Machine-learning estimates, not calculations

Calculations on Cmm2 V₂MoO₈(010) on top of Fd3̄m C(110) with ML-r²SCAN+rVV10 yield a separation work of 1.7 J/m^2.

Calculations on P6̄m2 LiPd(101̄1) on top of Fd3̄m MgCu₂(110) with ML-r²SCAN+rVV10 yield a separation work of 2.5 J/m^2.

With ML-r²SCAN+rVV10, we obtain for P6/mmm TiB₂(0001) on top of Fm3̄m Pd(100) a separation work of 5.8 J/m^2.

With ML-r²SCAN+rVV10, we obtain for Cmcm SrSn(111) on I41md NbAs(101) a separation work of 2 J/m^2.

Calculations on P6₂22 NbGe₂(101̄0) on top of P3̄m1 ZrTe₂(0001) with ML-r²SCAN+rVV10 yield a separation work of 1.1 J/m^2.

With ML-r²SCAN+rVV10, we obtain for Fm3̄m Co₂FeSi(111) on top of Fm3̄m Ir₂P(111) a separation work of 5.5 J/m^2.

Calculations on P6/mmm ZrB2(10-11) on Fm-3m LaSb(100) with ML-r²SCAN+rVV10 yield a separation work of 2.1 J/m^2.

Calculations on P4₂/mnm CrO₂(110) on top of I4̄2d MgSiAs₂(101) with ML-r²SCAN+rVV10 (remark: this method failed a lab check: work of separation) yield a separation work of 1.5 J/m^2.

Calculations on Os(0001) on a Ti-terminated Ti₃SiC₂(0001) substrate with ML-r²SCAN+rVV10 (remark: this method has passed no lab check, and failed one on pairs that react) yield an ideal work of separation (W_sep) of 5.7 J/m^2.

With ML-r²SCAN+rVV10, we obtain for Pm3̄m FeRh(110) on top of Cmcm ZrTe₅(010) a separation work of 1.2 J/m^2.

Calculations on I4/mmm NbGa₃(001) on top of P4/nmm BaHI(001) with ML-r²SCAN+rVV10 (remark: this method failed a lab check: work of separation) yield a separation work of 0.3 J/m^2.

Calculations on Pm3̄m PrCd(111) on top of Fd3̄m Si(100) with ML-r²SCAN+rVV10 (remark: this method failed a lab check: work of separation) yield a separation work of 2.7 J/m^2.

With ML-r²SCAN+rVV10, we obtain for Imma Zn₂SnO₄(011) [spinel (111)] on top of 6H SiC(0001)B a separation work of 3.7 J/m^2.

Calculations on P6̄2m Pt₂Ge(101̄0) on top of Pnnm NiSb₂(010) with ML-r²SCAN+rVV10 yield a separation work of 2 J/m^2.

Calculations on I-4 Cu2ZnSnS4(001) on Fd-3m MgIn2S4(100) with ML-r²SCAN+rVV10 yield a separation work of 0.8 J/m^2.

Calculations on P4/mmm FeNi(101) on top of I4₁/amd TbVO₄(110) with ML-r²SCAN+rVV10 (remark: this method failed a lab check: work of separation) yield a separation work of 1.6 J/m^2.